Properties predicted by machine learning for real and hypothetical materials (not first-principles results)

[an ML model of a dielectric-dependent hybrid with spin–orbit coupling] Bi₀.₅La₀.₅LuO₃/La₀.₅Bi₀.₅In₀.₅Lu₀.₅O₃ interface, (001) orientation, at the in-plane lattice constant of Ba₀.₅Pb₀.₅ZrO₃ (remark: this method failed a lab check): conduction-band edge of La₀.₅Bi₀.₅In₀.₅Lu₀.₅O₃ above that of La₀.₅Bi₀.₅LuO₃ = 0.06 eV